Surrogate-model predictions for possibly hypothetical materials (not first-principles results)

Sr3Ho2Sc6Ga6 (C2/m) by ML-r2SCAN meta-GGA -> energy of formation -0.46 eV/atom
Hf7CdSrO16 (R3), vanadium incorporated on the Hf sublattice by ML-HSE06 hybrid DFT (remark: further charges may be stable) -> transition level above valence band (0/-1) 2.77 eV
TaCu3Se2S2 (110) (Pmn2_1) by ML-r2SCAN+rVV10 -> ionization energy 5.05 eV
Pt4Ga7Al7Th4Y2 (R-3m) by ML-r2SCAN meta-GGA -> energy of formation -0.86 eV/atom
Hf in Au at 750 K by ML-r2SCAN meta-GGA -> free energy of segregation to grain boundaries -0.16 eV
F-43m InSb (110) on top of Pm-3m HfRu (110) by ML-r2SCAN+rVV10 (remark: this method failed a lab check) -> work of separation 2.28 J/m²
Fe3MnV4 (112) (P4/mmm) by ML-DFT-LDA -> work function 4.62 eV
Ba2MnHfS5 (Cmc21) by ML-r2SCAN+rVV10 -> hole mass 5.0 m_e